Calculated results with some random noise added

When the Al_{Hf}-Zr_{Hf} associate in monoclinic hafnia is calculated with approximate HSE06 (remark: the host may rearrange around Al_Hf–Zr_Hf(+1); the host may rearrange around Al_Hf(+1)), the binding energy of the complex (positive = bound) for (Al_{Hf}-Zr_{Hf})^+ from Al_{Hf}^+ + Zr_{Hf}^0 is 0.02 eV.

When the Au_{Si}-Sb_{Si} associate in diamond cubic silicon [#227] is calculated with approximate HSE06, the binding energy of the complex (positive = bound) for (Au_{Si}-Sb_{Si})^0 from Au_{Si}^- + Sb_{Si}^+ is 0.76 eV.

When Cl on O's site next to Y on Zr's site in monoclinic ZrO2 [P21/c] is calculated with approximate HSE06, the binding energy of the complex (positive = bound) for (Cl_{O}-Y_{Zr})^0 from Cl_{O}^+ + Y_{Zr}^- is 0.34 eV.

We ran approximate HSE06 on Cl on O's site next to Hf on Al's site in alpha-Al2O3 [R-3c] and found that its binding energy of the complex (positive = bound) for (Cl_{O}-Hf_{Al})^+ from Cl_{O}^+ + Hf_{Al}^0 is -0.02 eV.

When the Mg_{B}-H_{i} associate in c-boron nitride is calculated with approximate HSE06, the E(+/0) - E_VBM is 0.2 eV.

We ran approximate HSE06 on Li on Ga's site next to S on N's site in wurtzite GaN [P63mc] and found that its E(+/0) - E_VBM is 0.65 eV.

We ran approximate HSE06 on the Ga_{Si}-O_{i} associate in 4H-silicon carbide [#186] and found that its binding energy of the complex (positive = bound) for neutral pair from neutral constituents is 1.29 eV.